# Predictions of a model fitted to DFT for materials that may not exist (not calculations)

Crystal, Symmetry, Functional, Result
Zr3Sm2Ge4, P2_1/c, ML-DFT (r2SCAN), mean sound speed 3.3 km/s
AuW3Pt6Mo42Nb, I4mm, ML-DFT (r2SCAN), average interband contribution to Im(ε) in the 800–2500 nm range 72